Rough figures, taken from calculations and perturbed at random

- Hf0.5Zr0.5O2 in hafnia's polar orthorhombic form, with Hf and Zr in alternate (001) planes, N_O substitution next to strontium substituting for hafnium: approximate HSE06 (remark: the host may rearrange around N_O–Sr_Hf(+6); N_O–Sr_Hf(+6) may not be converged; the host may rearrange around N_O(+5); N_O(+5) may not be converged; the host may rearrange around Sr_Hf(+1)) binding energy of the complex formed via N_O(+5) + Sr_Hf(+1) → N_O–Sr_Hf(+6) 0.86 eV
- monoclinic HfO2, Zr atom occupying a Hf site: approximate HSE06 ε(0/-1) − E_V 4.98 eV
- θ-Al2O3, Hf on Al's site next to Si on Al's site: approximate HSE06 +2/0 ionization level above the VBM 4.32 eV